compound & space group & system & method & remark & (+1/0) CTL above the VBM [eV] \\
\hline
magnesium tungsten oxide & No. 13 & nitrogen dopant on an oxygen site (NO) & ML-r2SCAN with HSE06 band edges & further charges may be stable & 1.7 \\
Cd$_{2}$SnSiAs$_{4}$ & No. 82 & arsenic vacancy (VAs) & ML-DD-RSH-CAM & further charges may be stable & 0.7 \\
ordered Hg$_{0.25}$Mg$_{0.75}$Te & No. 121 & aluminum dopant on a magnesium site (AlMg) & ML-DD-RSH-CAM & further charges may be stable & 2.6 \\
M′-type samarium orthotantalate & - & chlorine dopant on an oxygen site (ClO) & ML-r2SCAN with HSE06 band edges & further charges may be stable; 4f levels left out & 4.6 \\
MgInNTe & No. 1 & tellurium on the nitrogen site (TeN) & ML-r2SCAN+rVV10 with HSE06 band edges & further charges may be stable & 1.5 \\
tin(IV) selenide & No. 164 & chromium dopant on a tin site (CrSn) & ML-HSE06 hybrid DFT & further charges may be stable & 0.0 \\
Cu$_{2}$MgO$_{4}$ & No. 88 & interstitial hydrogen atom (H$_\text{i}$) & ML-r2SCAN with HSE06 band edges & further charges may be stable & 1.9 \\
Cd3BeSe4 & P-43m & I on Se's site & ML-HSE06 hybrid DFT & further charges may be stable & 2.1 \\
Ca2Ge & Pnma & La on Ca's site & ML-HSE06 hybrid DFT & further charges may be stable & 0.7 \\
BaBi$_{2}$Si$_{2}$O$_{8}$ & No. 14 & lanthanum dopant on a barium site (LaBa) & ML-DD-RSH-CAM & further charges may be stable & 4.8 \\
Lu$_{2}$Ti$_{2}$O$_{5}$S$_{2}$ & No. 139 & sulfur on the oxygen site (SO) & ML-r2SCAN with HSE06 band edges & further charges may be stable & 0.1 \\
ordered Hf$_{0.5}$Ti$_{0.5}$O$_{2}$ & No. 2 & oxygen vacancy (VO) & ML-HSE06 hybrid DFT & further charges may be stable & 4.0 \\
RbLuYSbO6 & C2 & interstitial Y & ML-HSE06 hybrid DFT & further charges may be stable & 4.4 \\
CaCu$_{2}$S$_{2}$ & No. 164 & lanthanum dopant on a calcium site (LaCa) & ML-HSE06 hybrid DFT & further charges may be stable & 2.3 \\
ordered In$_{0.75}$Al$_{0.25}$P & No. 215 & interstitial phosphorus (P$_\text{i}$) & ML-r2SCAN with HSE06 band edges & further charges may be stable & 1.1 \\
YZnInSe$_{3}$ & No. 62 & aluminum dopant on a zinc site (AlZn) & ML-r2SCAN with HSE06 band edges & further charges may be stable & 1.6 \\
CdBeS$_{2}$ & No. 33 & nitrogen dopant on a sulfur site (NS) & ML-r2SCAN with HSE06 band edges & further charges may be stable & 0.6 \\
Ca$_{2}$BiF & No. 14 & fluorine vacancy (VF) & ML-DD-RSH-CAM & further charges may be stable & 0.8 \\
TiMnCoO$_{5}$ & No. 74 & carbon dopant on an oxygen site (CO) & ML-HSE06 hybrid DFT & further charges may be stable & 1.5 \\
Bi$_{3}$W$_{2}$SbO$_{12}$ & No. 1 & interstitial bismuth (Bi$_\text{i}$) & ML-r2SCAN with HSE06 band edges & further charges may be stable & 2.7 \\
Gd$_{2}$Cu$_{2}$O$_{2}$TeSe & No. 99 & copper vacancy (VCu) & ML-r2SCAN with HSE06 band edges & further charges may be stable & 0.0 \\
Cd3TeS2 & Fdd2 & S on Cd's site & ML-r2SCAN+rVV10 with HSE06 band edges & further charges may be stable & 0.4 \\
Ca$_{23}$ZnSn$_{4}$O$_{32}$ & No. 65 & interstitial oxygen (O$_\text{i}$) & ML-r2SCAN with HSE06 band edges & further charges may be stable & 0.8 \\
CuCdAlTe3 & Cm & Mg on Cu's site & ML-HSE06 hybrid DFT & further charges may be stable & 1.5 \\
RbMgAs$_{3}$O$_{9}$ & No. 19 & interstitial rubidium (Rb$_\text{i}$) & ML-DD-RSH-CAM & further charges may be stable & 6.9 \\
NaLi2YBi2 & P-3m1 & Li on Na's site & ML-DD-RSH-CAM & further charges may be stable & 0.0 \\
ordered Mg$_{0.5}$Cd$_{0.5}$O & No. 8 & indium dopant on a cadmium site (InCd) & ML-HSE06 hybrid DFT & further charges may be stable & 2.4 \\
ordered Hg$_{0.5}$Cd$_{0.5}$Te & No. 156 & indium dopant on a cadmium site (InCd) & ML-DD-RSH-CAM & further charges may be stable & 0.9 \\
KGeB$_{3}$ & No. 63 & boron vacancy (VB) & ML-DD-RSH-CAM & further charges may be stable & 1.0 \\
CsNaTe & No. 62 & neodymium dopant on a sodium site (NdNa) & ML-r2SCAN+rVV10 with HSE06 band edges & further charges may be stable; 4f levels left out & 2.8 \\
ZnInAsTe & No. 160 & aluminum dopant on a zinc site (AlZn) & ML-HSE06 hybrid DFT & further charges may be stable & 1.0 \\
Ba2RhNbO6 & I4/m & Br on O's site & ML-r2SCAN with HSE06 band edges & further charges may be stable & 2.2 \\